Formula; Space group; Theory; Universal elastic anisotropy index
Fe2OsAl; P4/nmm; ML-DFT-r2SCAN; 1.5